ML estimates:

ML-r2SCAN meta-GGA gives Pd7Zn3 [C2/m, monoclinic] a plasma energy of 4.25 eV.
ML-r2SCAN meta-GGA predicts that TiMnAs [P4/mmm, tetragonal] has a plasma energy of 2.74 eV.
ML-r2SCAN meta-GGA gives Pd2Au3Zn [Fmmm] a plasma energy of 6.33 eV.
ML-r2SCAN meta-GGA predicts that Mg4Pd7Ag6 [Im-3m, cubic] has a plasma energy of 5.38 eV.
ML-r²SCAN+rVV10 gives Y2PS [P2/m, monoclinic] a plasma energy of 4.79 eV.
ML-r2SCAN meta-GGA gives RuPdSi2 [Pmma, orthorhombic] a plasma energy of 4.64 eV.
ML-r2SCAN meta-GGA gives ThIr2B2 [Fddd, orthorhombic] a plasma energy of 4.09 eV.
ML-r2SCAN meta-GGA gives Mg4Ga6CuNiPt14 [I422, tetragonal] a plasma energy of 4.16 eV.
ML-r2SCAN meta-GGA predicts that Ru2Ag6Ga [C2/m, monoclinic] has a plasma energy of 4.13 eV.
ML-r2SCAN meta-GGA predicts that Rh4CuZn5 [P4/m, tetragonal] has a plasma energy of 4.96 eV.
ML-r2SCAN meta-GGA predicts that Y3ZrIr [Cmcm, orthorhombic] has a plasma energy of 2.31 eV.
ML-r2SCAN meta-GGA gives Zr5Ga6 [Cmmm, orthorhombic] a plasma energy of 3.40 eV.